Compound; Space group; Case; Theory; Ionization potential (IP) [eV]
TlKTe(101) surface; Pnma; -; ML-r²SCAN; 3.67
Ca2Si (dicalcium silicide); Pnma; (001) slab; ML-r2SCAN+rVV10; 2.73
MgCd2S3(100) surface; Cmc21; -; ML-r2SCAN+rVV10; 6.71
Am2Sn2O7(110) surface; Fd-3m; -; ML-r²SCAN; 4.49
LiSbO2(130) surface; Ibam; -; ML-r2SCAN+rVV10; 5.33
KBa3US6; R-3c; (0001) surface; ML-r2SCAN+rVV10; 2.78
LiPN2(102) surface; I-42d; -; ML-r²SCAN; 5.41
UO2(TeO4); P-1; (100) slab; ML-r2SCAN+D4; 8.44
PbS (lead(II) sulfide); P4/mnc; (100) slab; ML-r2SCAN+rVV10; 4.72
Sc2TiSnO6; P3; (10-10) surface; ML-r²SCAN; 5.14
CdSiAsP(102) surface; I212121; -; ML-r2SCAN+rVV10; 5.50
CsClO3 (cesium chlorate); R3m; (11-20) slab; ML-r²SCAN; 6.73
Tl2Si2O7; P-1; (10-2) surface; ML-r²SCAN; 7.36
K2CaSiO4(100) surface; Pca21; -; ML-r²SCAN; 4.00
La2Tl3SbAu9O23(001) surface; Pmm2; -; ML-r²SCAN; 6.10
Sr3ZrSe5(001) surface; C2/m; -; ML-r²SCAN; 4.83
Ga7AsN8(010) surface; Cmc21; -; ML-r2SCAN+rVV10; 5.63
ZnPF7(210) surface; P213; -; ML-r2SCAN+rVV10; 9.66
NaCd2BiTe4(110) surface; Pmn21; -; ML-r²SCAN; 5.43
C2H9GaN2(010) surface; Cc; -; ML-r²SCAN; 5.64
NiIn2GeO6(111) surface; P21/c; -; ML-r2SCAN+U; 6.57
ZnSbO2Cl(10-2) surface; P21/m; -; ML-r²SCAN; 6.55
Mg3Sn2O7(100) surface; Cmc21; -; ML-r²SCAN; 6.09
InSnO3(20-21) surface; P-31m; -; ML-r²SCAN; 5.99